Estimated by a model fitted to DFT

## wurtzite GaN (space group P63mc), La atom occupying a Ga lattice site next to a N self-interstitial (La_Ga–N_i)
surrogate HSE results
remark: shallow levels aren't counted
(+1/0) thermodynamic transition level above the valence band edge: 1.73 eV

## monoclinic HfO2 (space group P21/c), Si atom occupying an O lattice site next to a Ta atom occupying a Hf lattice site (Si_O–Ta_Hf)
ML-HSE results
remark: shallow levels aren't counted
(+1/0) thermodynamic transition level above the valence band edge: 3 eV

## zincblende ZnSe (space group F-43m), C atom occupying a Se lattice site next to an interstitial Cl atom (C_Se–Cl_i)
ML-predicted HSE results
remark: shallow levels aren't counted
(+1/0) thermodynamic transition level above the valence band edge: 0.28 eV

## bixbyite In2O3 (space group Ia-3), Cu atom occupying an In lattice site next to a Mo atom occupying an In lattice site (Cu_In–Mo_In)
estimated HSE results
remark: shallow levels aren't counted
(+2/+1) thermodynamic transition level above the valence band edge: 0.96 eV

## C (space group Fd-3m), interstitial Co next to interstitial H
estimated HSE results
remark: shallow levels aren't counted
(+1/0) thermodynamic transition level above the valence band edge: 1.98 eV

## 3C-SiC (space group F-43m), S atom occupying a C lattice site next to an interstitial Li atom (S_C–Li_i)
ML-HSE results
remark: shallow levels aren't counted
(+3/+1) thermodynamic transition level above the valence band edge: 1.95 eV

## HfSiO4 (space group I41/amd), B on Si's site next to Ge on Si's site
ML-predicted HSE results
remark: shallow levels aren't counted
acceptor ionization energy (0/−1): 1.18 eV

## ZrSiO4 (space group I41/amd), Al on Si's site next to Lu on Zr's site
ML-HSE results
remark: shallow levels aren't counted
(−1/−2) thermodynamic transition level above the valence band edge: 1.1 eV

## β-Ga2O3 (space group C2/m), C atom occupying an O lattice site next to a Re atom occupying a Ga lattice site (C_O–Re_Ga)
ML-HSE results
remark: shallow levels aren't counted
(+2/+1) thermodynamic transition level above the valence band edge: 2.55 eV

## tetragonal SrTiO3 (space group I4/mcm), Ca atom occupying a Ti lattice site next to a Sr vacancy defect (Ca_Ti–Vac_Sr)
surrogate HSE results
remark: shallow levels aren't counted
(−2/−4) thermodynamic transition level above the valence band edge: 1.25 eV

## monoclinic ZrO2 (space group P21/c), B on Zr's site next to interstitial Mn
ML-estimated HSE results
remark: shallow levels aren't counted
(+1/0) thermodynamic transition level above the valence band edge: 2.9 eV

## β-Si3N4, nitrogen–silicon divacancy (Vac_N–Vac_Si)
surrogate HSE results
remark: shallow levels aren't counted
(+1/0) thermodynamic transition level above the valence band edge: 0.93 eV

## w-AlN, Ta atom occupying an Al lattice site next to a Zr atom occupying an Al lattice site (Ta_Al–Zr_Al)
estimated HSE results
remark: shallow levels aren't counted
(+3/+2) thermodynamic transition level above the valence band edge: 2.77 eV

## corundum (Al2O3), C atom occupying an O lattice site next to an O self-interstitial (C_O–O_i)
ML-predicted HSE results
remark: shallow levels aren't counted
(+1/0) thermodynamic transition level above the valence band edge: 3.27 eV

## 2H-MoS2, Hf atom occupying a Mo lattice site next to a La atom occupying a Mo lattice site (Hf_Mo–La_Mo)
ML-HSE results
remark: shallow levels aren't counted
(−2/−3) thermodynamic transition level above the valence band edge: 1.24 eV

## diamond cubic Si, substitutional Pd next to substitutional Te (Pd_Si–Te_Si)
surrogate HSE results
remark: shallow levels aren't counted
(+1/0) thermodynamic transition level above the valence band edge: 0.69 eV